Estimates, from a fitted model

# ML-estimated Debye temperature Θ_D [K]; ML-estimated melting point [K]; ML-estimated formation enthalpy [eV/atom]; ML-estimated hardness [gigapascals]
vanadium iridium oxide V<sub>3</sub>IrO, 395 1959 -1.07 8.3
iridium carbide Ir<sub>2</sub>C<sub>5</sub>, 430 1618 0.38 21.3
Hf5Bi3, 175 1873 -0.41 3.06
CeAl<sub>2</sub>Ge<sub>2</sub>, 295 1412 -0.53 4.34
Er<sub>2</sub>GeBr<sub>2</sub>, 199 1471 -1.62 2.22
trigonal Sn<sub>0.75</sub>Si<sub>0.25</sub>S<sub>2</sub> [No. 164], 232 987 -0.57 2.36
HoB2Rh, 461 2014 -0.77 13.8
Mg0.85Sn0.15Pt5As, 258 1557 -0.45 2.94